Machine-learned estimates follow: all values approximate what the named method would give, and none is a calculation or measurement. Some random noise has been added.

According to ML-r2SCAN meta-GGA, the work of separation after relaxation for V (110) on TeO2 (101) with 1.3e15 atoms/cm² of Mn between them (remark: not checked against measurements) equals 3.3 J m-2.
If ML-r2SCAN meta-GGA is used for the B_i defect at the interface of ZrGe2 (C49) on Si (001) (remark: an idealized interface), the resulting interfacial segregation energy is about -2.3 eV.
The ML-HSE06 hybrid DFT result for the binding energy for neutral pair from neutral constituents (isolated defects minus complex) of a defect pair of a substitutional aluminum impurity at the magnesium site and a substitutional bromine impurity at the oxygen site ($\mathrm{Al_{Mg}}$–$\mathrm{Br_{O}}$) in magnesium oxide (MgO) is 0.1 eV.
With the ML-r2SCAN meta-GGA functional, the interface segregation energy for the Cl interstitial at the interface of Ca (fcc) on Si (110) (remark: an idealized interface) works out to -6.5 eV.
ML-r2SCAN meta-GGA | the Zn interstitial at the boundary between Si (001) and a film of a-Sc0.6La0.4O1.5 (remark: an idealized interface; a learned potential made the glass) | interface segregation energy (lowest-energy interface site minus semiconductor bulk site) | about -2.99 eV
The ML-HSE06 hybrid DFT result for the binding energy (neutral pair from neutral constituents, isolated defects minus complex) of the Cr-vacancy pair (Cr_Ge–V_Si) in zinc blende SiGe (chemically ordered alloy) is 1.7 eV.
Q: What is the ML-r2SCAN meta-GGA bulk-to-interface transfer energy (dopant energy at the best interface site minus that in the semiconductor) for one Sc atom in an interstitial position at the junction of RhSi and Si (001) (remark: an idealized interface)? A: -3.47 eV.
Property: interfacial dopant segregation energy; system: an extra N atom between lattice sites at the Ge (001) face beneath a layer of Hf3Rh5 (remark: an idealized interface); ML-r2SCAN meta-GGA value: -2.92 eV.
With exchange and correlation described by ML-r2SCAN meta-GGA, the relaxed work of separation (impurity left on the energetically preferred surface) for Ru (0001) on Nb2O5 (111) with O at 1/4 monolayer coverage where the two meet (remark: not checked against measurements) is 0.37 J m-2.
The ML-HSE06 hybrid DFT functional places the Eb (isolated defects minus complex) for neutral defects for Si substituting for N adjacent to O in an interstitial position in wurtzite gallium nitride at 2.9 eV.
The relaxed work of adhesion for TiAl (101) deposited over 13.8 atoms of C per square nanometre on La2SiO5 (-101) (remark: not checked against measurements), according to ML-r2SCAN meta-GGA, is 1.0 J m-2.
ML-r2SCAN meta-GGA | Ru (0001)/Y2SiO5 (-111) with 4.0e14 Cl atoms per square centimetre between film and substrate (remark: not checked against measurements) | relaxed work of separation (cost per unit area of detaching the film, with the impurity on the more favourable face) | 0.5 J m-2
The ML-r²SCAN+rVV10 work of separation (relaxed, with the impurity staying on whichever surface gives the lower energy) for an overlayer of Sr (111) on Ta-ended Ta2N (10-11) with B at an areal density of 9.4 nm^-2 at the buried interface (remark: this method has passed no lab check, and failed one on pairs that react) is about 3.07 J m-2.
[ML-r2SCAN meta-GGA] The relaxed interfacial work of separation for the Ir (111)/baddeleyite-type HfO2 (111) junction incorporating O at a dose of 4.1e14 cm^-2 (remark: not checked against measurements) is about 0.8 J m-2.
The short answer is that the ML-r2SCAN meta-GGA interfacial segregation energy for one Zn atom in place of a host Si atom at an interface site in the TiRu/Si (001) stack (remark: an idealized interface) is about -2.1 eV.
